Surrogate-model predictions

Calculations on a nearest-neighbor pair of a copper interstitial and silicon in place of one carbon atom in 4H-SiC with surrogate HSE06 (remark: shallow levels aren't counted) yield a transition level above valence band (0/-1) of 2.69 eV.
Calculations on a nearest-neighbor pair of hafnium on the gallium site and a beryllium atom occupying a gallium site in wurtzite GaN with ML-estimated HSE06 yield a binding energy (positive if they attract) (between neutral defects) of 3.38 eV.
Calculations on a complex of Ga at a Si site and Y in place of one Si atom in α-quartz SiO2 with ML-estimated HSE06 (remark: shallow levels aren't counted) yield a location of ε(0/-1) above the valence band edge of 1.96 eV.
Calculations on the 0 state of C in interstitial configuration in θ-Al2O3 with ML-estimated r2SCAN yield a long-range migration barrier of 1.66 eV.
With ML-HSE06, we obtain for Ta on the Hf site beside Fe replacing a Hf atom in monoclinic HfO2 (P21/c) (remark: shallow levels aren't counted) a transition level for +2/+1 relative to the VBM of 0.51 eV.
Calculations on the 1NN complex of an extra Fe atom between lattice sites with the Na_i defect in silicon with ML-HSE06 (remark: shallow levels aren't counted) yield a ε(+2/+1) above the valence band maximum of 0.33 eV.
With estimated HSE06, we obtain for a nearest-neighbor pair of a Sc atom occupying an In site and a C atom occupying an O site in bixbyite In2O3 (remark: shallow levels aren't counted) a +6/+4 charge-state transition energy above the VBM of 1.49 eV.
With surrogate HSE06, we obtain for the nearest-neighbour configuration of the C-on-As substitution and N at an interstitial site in zinc-blende GaAs a binding energy evaluated at the conduction band's bottom of 0.17 eV.
With ML-predicted HSE06, we obtain for a nearest-neighbor pair of a Na atom at an interstitial site and interstitial N in wurtzite AlN (remark: shallow levels aren't counted) a transition level above valence band (0/-2) of 4.42 eV.
With surrogate HSE06, we obtain for B on Sc's site next to Cu on Sc's site in bixbyite Sc2O3 (remark: shallow levels aren't counted) a ε(-3/-4) measured down from the conduction band edge of 0.03 eV.
With ML-estimated r2SCAN, we obtain for interstitially diffusing Au in the +3 charge state in Ga2O3 (C2/m) (β-phase) a migration barrier of 1.05 eV.
Calculations on substitutional Ba on the B site and As occupying one B site on neighbouring sites in c-BN with ML-predicted HSE06 (remark: shallow levels aren't counted) yield a transition level below conduction band (+2/+1) of 4.74 eV.